Zr6Ag9Rh (No. 139), Ag/Zr site exchange, charge: 0 by ML-r2SCAN => antisite pair formation energy (nearby sites) 0.9 eV
Cr (100) contact to SrTa2O6 (001) by ML-r2SCAN+rVV10 with HSE06 band edges (remark: this method failed a lab check) => electron Schottky barrier 0.5 eV
amorphous Dy0.8Ge0.2O0.97N0.42 on GaN by ML-r2SCAN with hybrid band edges (remark: a learned potential made the glass; this method failed a lab check; 4f levels left out) => electron barrier from GaN into Dy0.8Ge0.2O0.97N0.42 1.0 eV
SrSi contact to CdS (000-1) by ML-r2SCAN with HSE06 band edges (remark: this method failed a lab check) => electron Schottky barrier -0.1 eV
Li3BN2 (No. 14), Co replacing Li by ML-HSE06 (remark: further charges may be stable) => acceptor ionization energy (0/-) 3.8 eV
amorphous AlZrHfOxNy (Al:Zr:Hf = 56:23:21, O:N = 80:20) by ML-r2SCAN (remark: a learned potential made the glass) => static dielectric constant ε0 15
Si0.625Ge0.375/GaAs on Si0.25Ge0.75(001) by ML-HSE06 + spin-orbit coupling (remark: this method failed a lab check) => hole barrier from Si0.625Ge0.375 into GaAs 0.1 eV
Zn3FeCo4F23 (No. 33) by ML-r2SCAN+U (remark: without LO-TO splitting) => maximum zone-center phonon frequency (no LO-TO splitting) 685 1/cm
Th2YMgC (Imma) by ML-r2SCAN => ħω_p 3.0 eV
TiN (100)/PbTi3O7 (001) by ML-r2SCAN+rVV10 (remark: this method failed a lab check) => work of separation W_sep 1.5 J/m2
ReHg8Zn7Ge16P32 (C2) by ML-r2SCAN => bulk modulus K 79 GPa
CuSbS2 (No. 62), Mg replacing Cu, at the defect's most favorable μ limit by ML-r2SCAN+rVV10 with HSE06 band edges (remark: further charges may be stable) => defect formation energy E^f for a mid-gap Fermi level 0.8 eV
amorphous SiWOxNy (Si:W = 59:41, O:N = 50:50) by ML-r2SCAN+rVV10 (remark: a learned potential made the glass) => energy of formation -1.7 eV/atom
Sc4BiS2 (Cmcm), (001) surface by ML-r2SCAN+rVV10 => electron work function 3.4 eV
Fe2Os (No. 62) by ML-r2SCAN => bulk modulus K 226 GPa
Li2Sb2O(PO4)2 (No. 2), (110) surface plane by ML-r2SCAN => ionisation energy 6.6 eV
HfFe3Ag2As4 (No. 11) by ML-r2SCAN+rVV10 => ħω_p 1.8 eV
Cu2NbCl6 (No. 148) by ML-r2SCAN+rVV10 => electron band mass 2.5 mₑ
ZrIr2 contact to β-Ga2O3 (100) by ML-r2SCAN => interface energy -0.5 J/m2
Ca4Ta2O9 (No. 14) by ML-r2SCAN+U => modulus of rigidity (G) 77 GPa
AuZn (100)/Sr3SnO (100) by ML-r2SCAN+rVV10 (remark: this method failed a lab check) => work of separation W_sep 2.0 J/m2
MnCuZn (No. 194), (10-10) surface plane by ML-r2SCAN => electron work function 4.5 eV
amorphous Fe79Nb21 oxide by ML-r2SCAN with HSE06's shift (remark: a learned potential made the glass; this method failed a lab check) => estimated optical band gap (Tauc) 3.9 eV
CsReF6 (No. 148) by ML-r2SCAN (remark: without LO-TO splitting) => maximum zone-center phonon frequency (no LO-TO splitting) 672 1/cm
CaHf2W4O14 (No. 187), (10-10) surface plane by ML-r2SCAN => electron work function 4.4 eV
Ti3Nb2Mn5 (P4/mmm) by ML-PBEsol => bulk resistivity at room temperature 19 μΩ-cm
R-3m Ba2PCl(0001) on Imma Zn2SnO4(011) [spinel (111)], fit 2 by ML-r2SCAN+rVV10 (remark: this method failed a lab check) => work of separation W_sep 1.0 J/m2
NiCl2·4H2O (No. 14) by ML-r2SCAN+U (remark: without LO-TO splitting) => maximum zone-center phonon frequency (no LO-TO splitting) 3775 1/cm
Cs4Rb8LaY3F24 (No. 143) by ML-HSE06 => ε∞ 2.0
HgxMg1−xS (x = 0.1875)–GaAs1−xPx (x = 0.375) heterointerface grown on In0.25Ga0.75P(110) by ML-HSE06 + spin-orbit coupling (remark: this method failed a lab check) => electron barrier from Hg0.1875Mg0.8125S into GaAs0.625P0.375 0.4 eV
Hf5Si3 contact to F-terminated diamond (111) by ML-r2SCAN => interface energy -3.8 J/m2
TiV2 (No. 139), (110) surface plane by ML-r2SCAN => C adsorption energy (r2SCAN) 0.2 eV